Learned estimates of DFT results for known or invented materials.

ML-r2SCAN+rVV10 with HSE06 band edges run on Mg(0001) on Zr-ended SrZrO3(010) (orthorhombic perovskite structure) finished: electron Schottky barrier = 0.94 eV
ML-r2SCAN+rVV10 with HSE06 band edges run on Fe(110) on SiC(11−20) (4H structure) finished: electron Schottky barrier = 1.38 eV
ML-r2SCAN+rVV10 with HSE06 band edges run on Na(110) on a B-type pentoxide-structured Nb₂O₅(100) substrate finished: electron Schottky barrier = 0.18 eV
ML-r2SCAN+rVV10 with HSE06 band edges run on Sn(100) on an antifluorite-structured Na₂O(110) substrate finished: electron Schottky barrier = 0.52 eV
ML-r2SCAN+rVV10 with HSE06 band edges run on Fe(110) on a rutile-structured SnO₂(100) substrate finished: electron Schottky barrier = -0.39 eV
ML-r2SCAN+rVV10 with HSE06 band edges run on Au(111) on a GeO₂(110) (rutile type) substrate finished: electron Schottky barrier = 0.44 eV
ML-r2SCAN+rVV10 with HSE06 band edges run on Bi(0001) on a Sr-terminated orthorhombic perovskite-structured SrZrO₃(101) substrate finished: electron Schottky barrier = 2.92 eV
ML-r2SCAN+rVV10 with HSE06 band edges run on Ta(110) on a spinel-structured ZnAl₂O₄(001) substrate finished: electron Schottky barrier = 1.91 eV
ML-r2SCAN+rVV10 with HSE06 band edges run on TiN(001) on a fluorite-structured BaF₂(110) substrate finished: electron Schottky barrier = 1.92 eV
ML-r2SCAN+rVV10 with HSE06 band edges run on Ni(111) on a rock salt-structured KCl(001) substrate finished: electron Schottky barrier = 2.65 eV
ML-r2SCAN+rVV10 with HSE06 band edges run on Ta(110) on a rock salt-structured NaF(110) substrate finished: electron Schottky barrier = 1.91 eV
ML-r2SCAN+rVV10 with HSE06 band edges run on Tl(0001) on LaAlO3(11−20) (rhombohedral perovskite structure) finished: electron Schottky barrier = 1.27 eV
ML-r2SCAN+rVV10 with HSE06 band edges run on Y(0001) on a M′-fergusonite-structured YTaO₄(010) substrate finished: electron Schottky barrier = 0.93 eV
ML-r2SCAN+rVV10 with HSE06 band edges run on Ag(001) on LiTaO3(11−20) (lithium niobate structure) finished: electron Schottky barrier = 1.14 eV
ML-r2SCAN+rVV10 with HSE06 band edges run on Rh(001) on GaPO4(01−12) (berlinite structure) finished: electron Schottky barrier = 2.71 eV
ML-r2SCAN+rVV10 with HSE06 band edges run on Sb(0001) on a ZrO₂(110) (polar orthorhombic hafnia type) substrate finished: electron Schottky barrier = 2.85 eV
ML-r2SCAN+rVV10 with HSE06 band edges run on CuAu(101) on a calcite-structured MgCO₃(101̄4) substrate finished: electron Schottky barrier = 3.09 eV
ML-r2SCAN+rVV10 with HSE06 band edges run on Cd(0001) on HfO2(−111) (baddeleyite structure) finished: electron Schottky barrier = 1.50 eV
ML-r2SCAN+rVV10 with HSE06 band edges run on Cr(110) on a M′-fergusonite-structured YTaO₄(1̄11) substrate finished: electron Schottky barrier = 1.40 eV
ML-r2SCAN+rVV10 with HSE06 band edges run on Ru(0001) on an olivine-structured BeAl₂O₄(101) substrate finished: electron Schottky barrier = 4.71 eV
ML-r2SCAN+rVV10 with HSE06 band edges run on Cr(110) on a BaO-terminated cubic perovskite-structured BaTiO₃(001) substrate finished: electron Schottky barrier = 0.37 eV
ML-r2SCAN+rVV10 with HSE06 band edges run on Ag(111) on AlN(11−20) (wurtzite structure) finished: electron Schottky barrier = 3.01 eV
ML-r2SCAN+rVV10 with HSE06 band edges run on Ag(001) on BeAl2O4(101) (olivine structure) finished: electron Schottky barrier = 4.69 eV
ML-r2SCAN+rVV10 with HSE06 band edges run on Ir(111) on a Sr-terminated orthorhombic perovskite-structured SrHfO₃(101) substrate finished: electron Schottky barrier = 3.07 eV
ML-r2SCAN+rVV10 with HSE06 band edges run on RuAl(110) on CeO2(110) (fluorite structure) finished: electron Schottky barrier = 0.74 eV
ML-r2SCAN+rVV10 with HSE06 band edges run on Pd(001) on a pseudobrookite-structured Ta₃N₅(011) substrate finished: electron Schottky barrier = 0.55 eV
ML-r2SCAN+rVV10 with HSE06 band edges run on Sr(111) on a rhombohedral trifluoride-structured AlF₃(101̄0) substrate finished: electron Schottky barrier = 2.21 eV
ML-r2SCAN+rVV10 with HSE06 band edges run on Tl(0001) on a wurtzite-structured GaN(112̄0) substrate finished: electron Schottky barrier = 1.12 eV
ML-r2SCAN+rVV10 with HSE06 band edges run on Co(0001) on LiCl(001) (rock salt structure) finished: electron Schottky barrier = 3.90 eV
ML-r2SCAN+rVV10 with HSE06 band edges run on Ba(110) on a TiO₂(110) (rutile type) substrate finished: electron Schottky barrier = 0.27 eV
ML-r2SCAN+rVV10 with HSE06 band edges run on CuPd(110) on ZrO2-ended BaZrO3(001) (cubic perovskite structure) finished: electron Schottky barrier = 2.08 eV